Machine-learning estimates, not calculations

{"formula": "monoclinic HfO2", "sg": "P21/c", "case": "Ba on Hf's site next to P on Hf's site", "xc": "ML-HSE06", "binding energy of the complex (Ba(Hf)× + P(Hf)• -> (Ba(Hf)–P(Hf))•, > 0 is attractive) [eV]": 1.6}